ML estimates.

Within ML-r²SCAN, amorphous Cu$_{60}$Fe$_{19}$Pd$_{15}$Zr$_6$ (at.%) (remark: a learned potential made the glass) is found to have a ΔE$_f$ of 0.0 eV per atom.

amorphous Bi$_{41}$Se$_{21}$S$_{38}$ (at.%) was studied in ML-r2SCAN+rVV10 (remark: a learned potential made the glass), where its ΔE$_f$ equals -0.3 eV per atom.